Estimated by a model fitted to DFT

Q: What does ML-r2SCAN+rVV10 give for the TaGe2 (0001) [P6222]/In2Ge2O7 (010) [C2/m] interface (remark: this method failed a lab check: work of separation)?
A: The ideal work of separation is 1.92 J/m^2.

Q: What does ML-r2SCAN+rVV10 give for the BaMoO3 (100) [Pm-3m]/BaTiO3 (100) [P4mm] interface (remark: this method failed a lab check: work of separation)?
A: The ideal work of separation is 2.95 J/m^2.

Task: estimate the ML-r2SCAN+rVV10 result for the Ta (100) [Im-3m]/VN (100) [Fm-3m] interface.
Answer: ideal work of separation 3.57 J/m^2

Task: estimate the ML-r2SCAN+rVV10 result for the CrI3 (0001) [R-3]/C (111) [Fd-3m] interface.
Answer: ideal work of separation 0.81 J/m^2

Task: estimate the ML-r2SCAN+rVV10 result for the W2B (001) [I4/mcm]/Rh (110) [Fm-3m] interface.
Answer: ideal work of separation 5.88 J/m^2

Task: estimate the ML-r2SCAN+rVV10 result for the Y3Ge4 (001) [Cmcm]/ZrGeTe4 (010) [Cmc21] interface (remark: this method failed a lab check: work of separation).
Answer: ideal work of separation 1.07 J/m^2

Q: What does ML-r2SCAN+rVV10 give for the ZrGe2 (010) [Cmcm]/TiAl3 (001) [I4/mmm] interface?
A: The ideal work of separation is 4.12 J/m^2.

Q: What does ML-r2SCAN+rVV10 give for the LiGa (111) [Fd-3m]/Rb2PtC2 (10-10) [P-3m1] interface (remark: this method failed a lab check: work of separation)?
A: The ideal work of separation is 0.26 J/m^2.

Q: What does ML-r2SCAN+rVV10 give for Im-3m Ra(100) on R-3c LaAlO3(01-12) (remark: this method failed a lab check: work of separation)?
A: The ideal work of separation is 1.68 J/m^2.

Task: estimate the ML-r2SCAN+rVV10 result for Fm-3m Co(110) on Pm-3m YbIn(110).
Answer: ideal work of separation 2.43 J/m^2

Q: What does ML-r2SCAN+rVV10 give for the Pa (101) [I4/mmm]/Mo2C (101) [Pbcn] interface?
A: The ideal work of separation is 5.08 J/m^2.

Task: estimate the ML-r2SCAN+rVV10 result for the Zr3AlN (010) [Cmcm]/ZrS2 (0001) [P-3m1] interface (remark: this method failed a lab check: work of separation).
Answer: ideal work of separation 2.46 J/m^2

Q: What does ML-r2SCAN+rVV10 give for the NaTmS2 (0001) [R-3m]/Au2O3 (100) [Fdd2] interface?
A: The ideal work of separation is 1.79 J/m^2.

Task: estimate the ML-r2SCAN+rVV10 result for the RbDyO2 (0001) [R-3m]/CsS (010) [Immm] interface.
Answer: ideal work of separation 0.23 J/m^2

Q: What does ML-r2SCAN+rVV10 give for Pm-3m Cu3Au(100) on P63/mmc Sr(10-10)?
A: The ideal work of separation is 2.13 J/m^2.

Task: estimate the ML-r2SCAN+rVV10 result for the Cr2AlC (10-10) [P63/mmc]/LaGa2 (10-12) [P6/mmm] interface.
Answer: ideal work of separation 2 J/m^2